Surrogate-model predictions

With ML-predicted r2SCAN+rVV10, we obtain for TaRu (101)/ZrPtGe (001) a work of separation of 3.82 J/m².